Q: What does ML-RPBE give for the (0001) surface plane of Cs3K (P63/mmc)?
A: The ΔE_S (RPBE) is -1.56 eV.

Q: What does an ML model of the study of adsorption in HSE06 (starting from r2SCAN's structures) give for the (103) surface plane of Ba2Au4SnBi3 (P-4m2)?
A: The E_ads(O) from HSE06 is 0.44 eV.

Q: What does ML-RPBE give for the (001) surface plane of Hf2Pt4InV3 (P-4m2)?
A: The ΔE_C (RPBE) is 2.96 eV.

Task: estimate the ML model of the study of adsorption in HSE06 (starting from r2SCAN+rVV10's structures) result for the (130) surface plane of Ba4CaO5 (I4/m).
Answer: HSE06 adsorption energy of CO -0.75 eV

Task: estimate the ML model of the study of adsorption in HSE06+D4 (starting from r2SCAN's structures) result for the (011) surface plane of Mg3PtAg (Cmcm).
Answer: HSE06-D4 adsorption energy of CO -0.92 eV

Q: What does ML-RPBE give for the (301) surface plane of FeP3 (Im-3)?
A: The ΔE_C (RPBE) is 3.08 eV.

Task: estimate the ML-BEEF-vdW, on RPBE's structures result for the (102) surface plane of Hf3FePd12 (P4/mmm).
Answer: energy of adsorption E_ad of hydrogen at the BEEF-vdW level -0.57 eV

Q: What does ML-RPBE give for the (123) surface of VZn2Al8 (Immm)?
A: The adsorption energy of CH3 calculated with the RPBE functional is 0.70 eV.